ML-r2SCAN+U and HSE06 gives Na₂SnCl₄ (Pbam) a static dielectric constant of 16.1.

ML-r2SCAN+U predicts that K₂Ag(CO₃)₂(1 0 1̄) (C2/m) has an E_surf of 0.26 J/m².

ML-r2SCAN+rVV10 predicts that Sr₁₅Te₃Se₄O₈(0 1 1̄) (P1) has an E_surf of 0.70 J/m².

ML-r2SCAN+rVV10 predicts that the Pb(111)/1L-α-In₂Se₃ (tetrahedral In down) junction has a work per unit area to rigidly separate the interface of 0.33 J/m².